Estimated by a model fitted to DFT

Compound, Theory, Remark, Ideal work of separation [J m⁻²]
cubic Mo3Si(110) covered by cubic ThTe(111), surrogate r²SCAN+rVV10, -, 3.45
orthorhombic BaBr2(101) covered by orthorhombic CrB(111), surrogate r²SCAN+rVV10, this method failed a lab check: work of separation, 0.5
orthorhombic Pd3S(001) covered by orthorhombic Nb2B3(010), surrogate r²SCAN+rVV10, -, 3.98
cubic Ti3InN(100) covered by cubic ZrN(100), surrogate r²SCAN+rVV10, -, 2.41